Output of a DFT surrogate for possibly hypothetical materials.

ML-r²SCAN run on tetragonal MgAlIO6 (#102) finished: effective mass of conduction electrons within the a–b plane = 0.5 m_0
ML-r2SCAN+rVV10 run on rhombohedral Rb2ScGaCl6 (#148) finished: effective mass of conduction electrons within the a–b plane = 1.8 m_0
ML-r2SCAN+U run on rhombohedral Ta2(SO4)3 (#148) finished: effective mass of conduction electrons within the a–b plane = 6 m_0
ML-r²SCAN run on Ca2MgTi2O7 (P-421m) finished: effective mass of conduction electrons within the a–b plane = 1.2 m_0
ML-r²SCAN run on hexagonal ordered Sr2Mg0.25Zn0.75Si2O7 (#186) finished: effective mass of conduction electrons within the a–b plane = 0.5 m_0
ML-r2SCAN+U+rVV10 run on trigonal Sc3SIBr6 (#156) finished: effective mass of conduction electrons within the a–b plane = 2.2 m_0
ML-r²SCAN run on rhombohedral Mg3Ga2Te6 (#146) finished: effective mass of conduction electrons within the a–b plane = 0.4 m_0
ML-r2SCAN+rVV10 run on hexagonal CeCl2F (#194) finished: effective mass of conduction electrons within the a–b plane = 38 m_0
ML-r2SCAN+rVV10 run on Ca4SrTe5 (I4/mmm) finished: effective mass of conduction electrons within the a–b plane = 0.3 m_0
ML-r2SCAN+U run on Mg2TaWO6 (R3) finished: effective mass of conduction electrons within the a–b plane = 5 m_0
ML-r2SCAN+U run on rhombohedral Zn(BrO3)2 (#148) finished: effective mass of conduction electrons within the a–b plane = 1.5 m_0
ML-r2SCAN+rVV10 run on tetragonal Al3Hg3Sb3Te7Se2 (#99) finished: effective mass of conduction electrons within the a–b plane = 0.21 m_0